Surrogate-model predictions

P63/mmc Cr2AlC(10-10) on P-6m2 GaSe(0001); surrogate r²SCAN+rVV10 (remark: this method failed a lab check: work of separation); work of interfacial separation: 0.48 J/m²
LaPd3(111) grown on Ni3Sn4(001); surrogate r²SCAN+rVV10; work of interfacial separation: 2.19 J/m²
NbSb2(10-1) grown on Mo5Si3(101); surrogate r²SCAN+rVV10; work of interfacial separation: 2.33 J/m²
FeSn(0001) grown on LaMg2(111); surrogate r²SCAN+rVV10; work of interfacial separation: 2.44 J/m²
Sr3GeO(001) grown on YN(100); surrogate r²SCAN+rVV10; work of interfacial separation: 0.57 J/m²
P-3m1 SiTe2(0001) on P21/c Pt5Se4(001); surrogate r²SCAN+rVV10; work of interfacial separation: 0.63 J/m²
Pd(100) grown on TiTc(111); surrogate r²SCAN+rVV10; work of interfacial separation: 4.88 J/m²
Hf3AlN(001) grown on ZnO(10-10); surrogate r²SCAN+rVV10 (remark: this method failed a lab check: work of separation); work of interfacial separation: 2.54 J/m²
Al(100) grown on SrH2(011); surrogate r²SCAN+rVV10 (remark: this method failed a lab check: work of separation); work of interfacial separation: 0.85 J/m²
Fe3C(110) grown on CoPt(101); surrogate r²SCAN+rVV10; work of interfacial separation: 4.41 J/m²
Fm-3m Co2MnAl(110) on P63/mmc Ti(0001); surrogate r²SCAN+rVV10; work of interfacial separation: 4.74 J/m²
NbO(110) grown on Sn(110); surrogate r²SCAN+rVV10; work of interfacial separation: 1.97 J/m²
Cr2AlC(0001) grown on RuAl(110); surrogate r²SCAN+rVV10; work of interfacial separation: 5.58 J/m²
Au(111) grown on RuAl(111); surrogate r²SCAN+rVV10; work of interfacial separation: 3.24 J/m²
PtSe2(0001) grown on Ca2Si(001); surrogate r²SCAN+rVV10 (remark: this method failed a lab check: work of separation); work of interfacial separation: 1.03 J/m²
LaZn(111) grown on AgI(110); surrogate r²SCAN+rVV10 (remark: this method failed a lab check: work of separation); work of interfacial separation: 1.69 J/m²
NdTe(100) grown on RbF(100); surrogate r²SCAN+rVV10 (remark: this method failed a lab check: work of separation); work of interfacial separation: 0.31 J/m²
Ta2C(01-11) grown on Mo2N(100); surrogate r²SCAN+rVV10; work of interfacial separation: 4.17 J/m²
Pbcn V2C(110) on Cmc21 Si2N2O(110); surrogate r²SCAN+rVV10 (remark: this method failed a lab check: work of separation); work of interfacial separation: 3.28 J/m²
AuSn(0001) grown on Ni3P(110); surrogate r²SCAN+rVV10; work of interfacial separation: 2.09 J/m²
Rb2PtC2(10-10) grown on ScTaO4(110); surrogate r²SCAN+rVV10; work of interfacial separation: 0.36 J/m²
TaB(010) grown on GdSb(100); surrogate r²SCAN+rVV10; work of interfacial separation: 3.48 J/m²
Ba2Nb5O9(001) grown on NaCl(100); surrogate r²SCAN+rVV10 (remark: this method failed a lab check: work of separation); work of interfacial separation: 0.53 J/m²
LaSn3(111) grown on LaOF(101); surrogate r²SCAN+rVV10 (remark: this method failed a lab check: work of separation); work of interfacial separation: 0.77 J/m²